Approximate values from a learned model for real and hypothetical materials:

When YIr3B4 (space group P63/m) is calculated with ML-r2SCAN, the interband part of Im ε(ω) at a photon energy of 1.5 eV is 18.2.
We ran ML-r2SCAN on Ca2Fe10Si3Ge9 (space group I41md) and found that its interband part of Im ε(ω) at a photon energy of 1.5 eV is 25.0.
When Sc6Pt5 (space group I4/mmm) is calculated with ML-r2SCAN, the interband part of Im ε(ω) at a photon energy of 1.5 eV is 14.4.
When La3YIn2 (space group P-3m1) is calculated with ML-r2SCAN, the interband part of Im ε(ω) at a photon energy of 1.5 eV is 28.3.
We ran ML-r2SCAN on ZrTaMo (space group Imma) and found that its interband part of Im ε(ω) at a photon energy of 1.5 eV is 33.4.
We ran ML-r2SCAN on Sc3Cr5Si3B8 (space group Pmm2) and found that its interband part of Im ε(ω) at a photon energy of 1.5 eV is 24.5.
When Sr3Ca2Ag4 (space group Cmmm) is calculated with ML-r2SCAN, the interband part of Im ε(ω) at a photon energy of 1.5 eV is 11.0.
When PdPtGaAl (space group P21) is calculated with ML-r2SCAN, the interband part of Im ε(ω) at a photon energy of 1.5 eV is 24.7.
When Zr5Ir3N (space group P63/mcm) is calculated with ML-r2SCAN, the interband part of Im ε(ω) at a photon energy of 1.5 eV is 25.4.
When SrLiZn3Ga4Sn (space group I4/mmm) is calculated with ML-r2SCAN, the interband part of Im ε(ω) at a photon energy of 1.5 eV is 35.0.
We ran ML-r2SCAN on LaScZnGe2 (space group I-4m2) and found that its interband part of Im ε(ω) at a photon energy of 1.5 eV is 19.9.
When Y3HfN4 (space group Pm-3m) is calculated with ML-r2SCAN, the interband part of Im ε(ω) at a photon energy of 1.5 eV is 0.390.
We ran ML-r2SCAN on YCdFe2Ga2 (space group P-3m1) and found that its interband part of Im ε(ω) at a photon energy of 1.5 eV is 22.7.
We ran ML-r2SCAN on LaPdCu (space group P-62m) and found that its interband part of Im ε(ω) at a photon energy of 1.5 eV is 18.8.
When TaAl5 (space group P4/mmm) is calculated with ML-r2SCAN, the interband part of Im ε(ω) at a photon energy of 1.5 eV is 38.6.
We ran ML-r2SCAN on Sr4Ti2Ni3Ag2N3 (space group Pnc2) and found that its interband part of Im ε(ω) at a photon energy of 1.5 eV is 13.3.